# Learned estimates of DFT results for known or invented materials (not calculations)

Calculations on the (0001) surface of InSiS (space group R-3m) with ML-r2SCAN+D4 yield an ionization energy of 5.93 eV.
Calculations on Ca2Ag3PO6 (space group C2/m) (at 300 K) with ML-r²SCAN yield an isotopically pure lattice thermal conductivity of 5.5 W/mK.
Calculations on Hf-doped Ta at 550 K with ML-r²SCAN yield a Gibbs free energy of grain boundary segregation of -0.45 eV.
Calculations on strontium substituting for phosphorus (Sr(P)) in CuP10 (space group #2) (at the chemical potential limit most favorable to the defect) with ML-r2SCAN+rVV10 with HSE06 band edges (remark: further charges may be stable) yield a formation energy with the Fermi level at midgap of 2.93 eV.
With an ML model of a learned potential, we obtain for amorphous As60Al20Ti20 oxide a density ρ of 3.47 g/cm3.
With ML-r²SCAN, we obtain for Er2SiO4S (space group #64) an electron band mass of 1.25 m_0.
With ML-r2SCAN, from the Fermi surface, we obtain for LaMgZn (space group #187) an average unscreened plasma frequency of 3.78 eV.
With ML-r²SCAN, we obtain for Si0.89B0.11O0.23N1.14 glass (remark: a learned potential made the glass) a total dielectric constant (electronic + ionic) of 7.6.
With ML-r2SCAN+rVV10 with HSE06 band edges, we obtain for cubic TmTl(110) on top of hexagonal MoSe2(0001) (remark: this method failed a lab check; 4f levels left out) a ΦBn of 0.43 eV.
With ML-r2SCAN with HSE06 band edges, we obtain for the Ge(111)–Mg2Y interface (remark: this method failed a lab check) a ΦBn of 0.41 eV.
With ML-r²SCAN, we obtain for Ca-doped Ni at 800 K a Gibbs free energy of grain boundary segregation of -1.59 eV.
With ML-r2SCAN+rVV10, we obtain for BaHgSiS4 (space group C2/c) an effective mass (holes) of 1.26 m_0.
With ML-r²SCAN, we obtain for TeO2–Al2O3–La2O3 glass (73.4 mol% TeO2, 15.8 mol% Al2O3, 10.8 mol% La2O3) (remark: a learned potential made the glass) a total dielectric constant (electronic + ionic) of 16.0.
With ML-r2SCAN+rVV10 with HSE06 band edges, we obtain for orthorhombic BaTiO3(010) grown on tetragonal MgGeAs2(100) a VBO (BaTiO3 − MgGeAs2) of -3.18 eV.
With ML-HSE, we obtain for SrGa2Se4 (space group #82) an estimated band gap of 3.09 eV.
Calculations on amorphous Si60La38Ti2 oxide with ML-HSE (remark: a learned potential made the glass) yield an estimated energy gap including band tails of 5.56 eV.
Calculations on Cs2Rb2Sb2O5 (space group #8) with ML-r²SCAN yield an electronic dielectric permittivity εel (r2SCAN meta-GGA) of 3.08.
With ML-r2SCAN+rVV10, we obtain for Sn10Se71S19 glass (at.%) (remark: a learned potential made the glass) a modulus of elasticity of 12.3 GPa.
Calculations on Sr3LaMn4O12 (space group #111) with ML-r2SCAN+U yield an estimated band gap of 0.00 eV.
With ML-r2SCAN and r2SCAN+rVV10, we obtain for NaErSe2 (space group #166) an optical permittivity ε_opt of 5.44.
Calculations on Ti-ended Ti2SC(0001) (211 MAX structure) with an Au(001) overlayer with ML-r2SCAN+rVV10 (remark: this method failed a lab check) yield an ideal work of separation of 4.32 J m⁻².
Calculations on the Al2O3/IrMn interface, with 4.5 interfacial O atoms per nm² with ML-r²SCAN (remark: a learned potential made the glass; this method failed a lab check) yield an effective work function of 5.35 eV.
With ML-r²SCAN, we obtain for a neutral N vacancy in SrYZr2N4 (space group P4mm) (N-rich) a formation energy E_f of 3.80 eV.
Calculations on Ge4Te3S (120) (space group #31) with an ML model of the study of adsorption in HSE06+D4 (starting from r2SCAN+rVV10's structures) yield an adsorption energy of oxygen from HSE06 with the D4 dispersion correction of 1.18 eV.